crystalline Ta₃HfN₄ deposited on HfO₂; ML-r²SCAN (remark: a learned potential made the glass); unrelaxed work of separation: 1.2 J/m²
glassy Zn₀.₄₈Si₀.₃₃Mg₀.₁₉O₁.₃₃; ML-r2SCAN+rVV10 (remark: a learned potential made the glass); density: 3.9 g/cm³
Ca₃MgO₄ (space group Cmmm, orthorhombic), N replacing O; ML-r2SCAN with HSE06 band edges (remark: further charges may be stable); transition level above valence band (0/-1): 2.4 eV
Pt3Pb on AlSb(110); ML-r2SCAN with HSE06 band edges (remark: this method failed a lab check); electron barrier: 1.0 eV